ML estimates for possibly hypothetical materials (not simulated directly).

Ac2NTe (P4/nmm, tetragonal), neutral V_Ac defect, at the Ac-rich extreme; ML-r2SCAN; defect formation enthalpy ΔH_f 1.17 eV
Zr-ended CaZrO3(010)/Rh(111) interface; ML-r2SCAN+rVV10 (remark: this method failed a lab check); interfacial work of separation 1.70 J m-2
Sr2BaAsCl3 (P4/mmm, tetragonal); ML-HSE06; estimated band gap E_g 1.91 eV
C34H31NO2 (P1); ML-r2SCAN+rVV10; hole eff. mass 13.1 m₀
junction between YScO3 and PbSnO3, (001) orientation, at the in-plane lattice constant of PbSnO3; an ML model of a dielectric-dependent hybrid with spin–orbit coupling (remark: this method failed a lab check); VBO (YScO3 − PbSnO3) -0.59 eV
FeLiPb4 (P2/m, monoclinic); ML-r2SCAN; bulk modulus B_0 36.3 GPa
Y2Ta5Zn2Ga4Rh4 (R-3m, rhombohedral); ML-r2SCAN; formation energy -0.52 eV per atom
BaCa2Pt2 (I4/mmm, tetragonal); ML-r2SCAN; formation energy -0.83 eV per atom
La3Rh4Ga4 (I-43m); ML-r2SCAN; estimated band gap E_g 0.00 eV
junction between GaAs0.5625Sb0.4375 and Si, (001) orientation, at the in-plane lattice constant of Si0.25Ge0.75; ML-HSE06 with spin–orbit coupling (remark: this method failed a lab check); CBO (Si − GaAs0.5625Sb0.4375) -0.72 eV
Y2MgIr3Cu4 (Pbam, orthorhombic); ML-r2SCAN; formation energy -0.40 eV per atom
niobium triselenide (Cmcm, orthorhombic), (131) slab; ML-r2SCAN+D4; electron work function 5.13 eV